Rough figures, taken from calculations and perturbed at random

With approximate HSE06 hybrid DFT, we obtain for a Hf atom occupying a Zr lattice site complexed with a Ti atom occupying a Zr lattice site in m-zirconium(IV) oxide a (−/2−) CTL above the VBM of 5.23 eV.
Calculations on a S atom occupying an O lattice site complexed with a Ga self-interstitial in β-gallium sesquioxide with approximate HSE06 hybrid DFT (remark: S_O–Ga_i(+7) may not be converged; S_O–Ga_i(+5) may not be converged) yield a (7+/5+) CTL above the VBM of 0.1 eV.